- InGeAsO₆ [No. 102], at 300 kelvin: ML-r2SCAN isotopically pure lattice thermal conductivity 15.7 W/mK
- CdZn4Te5 [P3m1], F on Te's site: an ML model of the study of a defect (r²SCAN+rVV10, against HSE06's band edges, with one trapped carrier's self-interaction removed) (remark: further charges may be stable) defect formation energy for a midgap Fermi level, minimized over the allowed atomic chemical potentials 1.53 eV
- ZrMgCdO₄ [No. 74]: ML-r2SCAN effective mass of holes 2.17 mₑ
- MAX-phase Ti₂GaN(0001)/cubic Sc₂O₃(100) stack: ML-r²SCAN+rVV10 with HSE06 band edges (remark: this method failed a lab check) n-type Schottky barrier height 1.26 eV